| compound | symmetry | method | −ε_1/ε_2 at 633 nm |
|---|---|---|---|
| CoNi2CuN | P4/mmm, #123 | ML-DFT-r2SCAN | 0.08 |
| MgBi10PdRh2 | Im-3m, #229 | ML-r²SCAN+rVV10 | 0.40 |
| LaSr2Ag2 | P2_1/m, #11 | ML-DFT-r2SCAN | 0.62 |
| Mg4Sc2Pt2Rh9Au | I4/mmm, #139 | ML-DFT-r2SCAN | 0.20 |
| Mn5Rh3 | Cmmm, #65 | ML-DFT-r2SCAN | 0.04 |
| Mn3RhIn | Pm-3m, #221 | ML-DFT-r2SCAN | 0.07 |
| Zn4AuIn3 | P4/mmm | ML-DFT-r2SCAN | 1.83 |
| Ni5AuZn6 | P2/m, #10 | ML-DFT-r2SCAN | 0.54 |
| SrCu3Al5 | Cmcm, #63 | ML-DFT-r2SCAN | 0.11 |
| NiPtSi | P2_1/m, #11 | ML-DFT-r2SCAN | 0.10 |
| InGa2Si6Sb12Au3 | I-4, #82 | ML-DFT-r2SCAN | 0.01 |
| Sr2MnIn | P63/mcm | ML-DFT-r2SCAN | 0.60 |